# Predictions of a model fitted to DFT for materials that may not exist (not first-principles results)

formula, space group, case, theory, remark, (+/0) defect level above the top of the valence band [eV]
Bi2Te3, C2/m, In on Bi's site, ML-hybrid DFT (HSE06), further charges may be stable, 0.1
Mg6TiO8, Fm-3m, sodium incorporated on the oxygen sublattice, ML-r2SCAN with HSE06 band edges, further charges may be stable, 4.2
AgInSe2 (silver indium diselenide), I-42d, cadmium incorporated on the silver sublattice, ML-hybrid DFT (HSE06), further charges may be stable, 0.9
pyrite-type platinum diarsenide, -, sulfur incorporated on the arsenic sublattice, ML-r2SCAN with HSE06 band edges, further charges may be stable, 0.6